Machine-learning estimates, not calculations

We ran ML-estimated r2SCAN+rVV10 on tetragonal Ir3Si(101)/β-WP2(010) and found that its work per unit area to separate the interface into two free surfaces is 3.2 J/m^2.
We ran ML-estimated r2SCAN+rVV10 on P63/mmc Nb2AlC(0001) on Fm-3m NiSi2(110) and found that its work per unit area to separate the interface into two free surfaces is 4.4 J/m^2.